Estimates, from a fitted model

Columns: ML-estimated longitudinal sound velocity [km·s⁻¹]; ML-estimated enthalpy of formation ΔH_f [eV/atom]; ML-estimated bulk modulus B [GPa]
HgTlSe3As | 2.2 -0.25 23.3
Mn1.071Ag0.02Cd0.009Te0.2S0.8 | 4.5 -0.85 51
Cu2.98Ag0.02SbSe4 | 4.0 -0.22 62
Zr1.06Mn0.06Ir0.98Sb0.9 | 4.7 -0.97 159
NbMgCo2Sb2 | 5.2 -0.40 122
TlGd3Li3Cl15 | 3.4 -2.18 30.4
Zn4Te3S | 4.1 -0.69 59
PrSi4Ru4 | 6.2 -0.74 177